Approximate values from a learned model for possibly hypothetical materials:

With ML-DFT-r2SCAN, we obtain for NpB2 [P6/mmm] a predicted electronic band gap of 0.00 eV.

Calculations on ZrRaGe2P4Se13 [C2] with ML-r2SCAN+rVV10 yield a predicted electronic band gap of 1.55 eV.